Compound  Symmetry  Case  Theory  Remark  Result
CuAu(101) on ZrN(001) (rock salt structure)  -  -  ML-r²SCAN+rVV10  this method failed a lab check  interface separation energy 2.35 J m⁻²
melt-quenched amorphous Al-B-O-N (cation ratio Al:B = 58:42, N/(N+O) = 0.05)  -  -  ML-r²SCAN+rVV10  a learned potential made the glass  Young's modulus E 110 GPa
La0.6Si0.4O1.24N0.31 on top of 4H-SiC  -  -  ML-r²SCAN with hybrid band edges  a learned potential made the glass; this method failed a lab check  electron injection barrier 1.12 eV
Zr3Sr on amorphous Al2O3 with 4.5 O/nm² between them  -  -  ML-DFT-r2SCAN  a learned potential made the glass  work of adhesion W_ad for rigid separation 2.62 J m⁻²
cubic Ba-Sn-Fe compound Ba2Sn6Fe  Fm-3m, cubic  -  ML-DFT-r2SCAN  -  rigidity modulus 18.4 GPa
interface of InxGa1−xAs (x = 0.5) with AlAs0.4375P0.375Sb0.1875 grown on GaAs(001)  -  -  ML-HSE06 with spin–orbit coupling  this method failed a lab check  conduction band lineup (second layer measured from the first layer) 0.33 eV
crystalline VSbC2 on amorphous ZrO2  -  -  ML-DFT-r2SCAN  a learned potential made the glass  work of adhesion W_ad for rigid separation 0.99 J m⁻²
monoclinic sodium calcium neptunium chloride (Na2CaNpCl8)  P2/m, monoclinic  -  ML-r²SCAN+rVV10  -  CBM effective mass 19.7 m_e
Ba3CaGeN4  Pnna  (001) surface, from the bulk band edges  ML-DFT-r2SCAN  -  ionization potential (IP) 1.80 eV
Ir(111) on KTaO3(110) (cubic perovskite structure)  -  -  ML-r²SCAN+rVV10  this method failed a lab check  interface separation energy 0.96 J m⁻²
orthorhombic magnesium cobalt iridium oxide (Mg2CoIr6O12)  Cmc21, orthorhombic  -  ML-r²SCAN+U+rVV10  -  CBM effective mass 3.4 m_e
cubic Au-Fe-Sn compound Au2FeSn  Fm-3m, cubic  -  ML-DFT-r2SCAN  -  heat of formation 0.13 eV atom⁻¹